Neural-network predictions for real and hypothetical materials.

Q: What does an ML model of a learned potential give for melt-quenched amorphous Si-Al-Sr-O-N (cation ratio Si:Al:Sr = 56:34:10, N/(N+O) = 0.4)?
A: The dens. is 3.00 g/cm3.

Task: estimate the ML-r2SCAN+rVV10 result for C9H8N2S5(0 0 1) surface (P-1).
Answer: surface formation energy 0.13 J/m^2

Q: What does ML-r2SCAN give for CuSnSeS(1 1 0) surface (I2_12_12_1)?
A: The surface formation energy is 0.28 J/m^2.

Task: estimate the ML-r2SCAN result for Ag2HgGeSe2S2(1 0 1) surface (P1).
Answer: ionization energy 5.64 eV